ML-r2SCAN meta-GGA predicts that tetragonal NiZn(1 0 1) surface (space group P4/mmm) has an O adsorption energy (r2SCAN) of 0.30 eV.
ML-r2SCAN meta-GGA gives amorphous Hf67Co17Si16 oxide (remark: a learned potential made the glass) a low-frequency dielectric constant of 15.3.